crystal, space group, case, method, remark, result
BaNiO3 (10-10) on Ca2GeO4 (100), -, -, ML-r2SCAN+rVV10 with HSE06 band edges, -, valence-band edge of the film above that of the substrate -0.01 eV
InNb3N, "Pm-3m, no. 221", -, ML-DFT (r2SCAN), -, ρ(300 K) 48 μΩ-cm
HfSrSi2O7 (110), "C2, no. 5", from the bulk band edges, ML-DFT (r2SCAN), -, ionisation energy 7.58 eV
a-Al2O3-La2O3-Ta2O5 (molar ratio 45:34:21), -, -, ML-DFT (r2SCAN), a learned potential made the glass, formation energy E_f -3.34 eV atom⁻¹
Cr2MnHfO8, "C2221, no. 20", -, ML-hybrid DFT (HSE06), -, optical dielectric constant 6.86
In0.3125Ga0.6875As0.1875P0.8125/GaAs1−xPx (x = 0.6875) heterojunction on GaAs(001), -, -, ML-HSE06 + SOC, this method failed a lab check, valence-band edge of the first layer above that of the second layer -0.14 eV
a-Ge55Se39As6, -, -, ML-r2SCAN with HSE06's shift, a learned potential made the glass; this method failed a lab check, predicted Tauc gap 0.60 eV
a-ZrO2-TiO2 (molar ratio 57:43), -, -, ML-r2SCAN+rVV10, a learned potential made the glass, ΔEf -3.52 eV atom⁻¹